# Surrogate-model predictions for real and hypothetical materials (not calculations)

Compound; Method; Remark; Result
junction between GaAs₁₋ₓSbₓ (x = 0.4375) and Al₀.₃₇₅Ga₀.₆₂₅As₀.₃₁₂₅Sb₀.₆₈₇₅ on a (001) InP substrate; ML-HSE06 + spin-orbit coupling; this method failed a lab check; CBO (Al₀.₃₇₅Ga₀.₆₂₅As₀.₃₁₂₅Sb₀.₆₈₇₅ relative to GaAs₀.₅₆₂₅Sb₀.₄₃₇₅) 0.5 eV
Al0.625Ga0.375As0.875Sb0.125/In0.125Al0.875P on GaAs(001); ML-HSE06 + spin-orbit coupling; this method failed a lab check; CBO (In₀.₁₂₅Al₀.₈₇₅P relative to Al₀.₆₂₅Ga₀.₃₇₅As₀.₈₇₅Sb₀.₁₂₅) -0.5 eV
junction between GaP₁₋ₓSbₓ (x = 0.6875) and In₀.₄₃₇₅Al₀.₄₃₇₅Ga₀.₁₂₅As on a (001) InSb substrate; ML-HSE06 + spin-orbit coupling; this method failed a lab check; CBO (In₀.₄₃₇₅Al₀.₄₃₇₅Ga₀.₁₂₅As relative to GaP₀.₃₁₂₅Sb₀.₆₈₇₅) 0.0 eV
In0.875Al0.125P/In0.4375Al0.5Ga0.0625As on InP(001); ML-HSE06 + spin-orbit coupling; this method failed a lab check; CBO (In₀.₄₃₇₅Al₀.₅Ga₀.₀₆₂₅As relative to In₀.₈₇₅Al₀.₁₂₅P) 0.1 eV
junction between InₓAl₁₋ₓAs (x = 0.25) and Hg₀.₃₇₅Cd₀.₆₂₅S₀.₆₂₅Se₀.₀₆₂₅Te₀.₃₁₂₅ on a (001) In₀.₃₁₂₅Ga₀.₆₈₇₅As₀.₉₃₇₅P₀.₀₆₂₅ substrate; ML-HSE06 + spin-orbit coupling; this method failed a lab check; CBO (Hg₀.₃₇₅Cd₀.₆₂₅S₀.₆₂₅Se₀.₀₆₂₅Te₀.₃₁₂₅ relative to In₀.₂₅Al₀.₇₅As) -1.2 eV
junction between InₓGa₁₋ₓAs (x = 0.125) and GaSb on a (110) InAs substrate; ML-HSE06 + spin-orbit coupling; this method failed a lab check; CBO (GaSb relative to In₀.₁₂₅Ga₀.₈₇₅As) 1.0 eV
Zn0.1875Cd0.8125S/Al0.75Ga0.25As0.25Sb0.75 on InP(001); ML-HSE06 + spin-orbit coupling; this method failed a lab check; CBO (Al₀.₇₅Ga₀.₂₅As₀.₂₅Sb₀.₇₅ relative to Zn₀.₁₈₇₅Cd₀.₈₁₂₅S) 0.9 eV
junction between Hg₀.₆₂₅Zn₀.₃₇₅S₀.₈₁₂₅Te₀.₁₈₇₅ and InₓAl₁₋ₓAs (x = 0.0625) on a (001) GaAs substrate; ML-HSE06 + spin-orbit coupling; this method failed a lab check; CBO (In₀.₀₆₂₅Al₀.₉₃₇₅As relative to Hg₀.₆₂₅Zn₀.₃₇₅S₀.₈₁₂₅Te₀.₁₈₇₅) 1.1 eV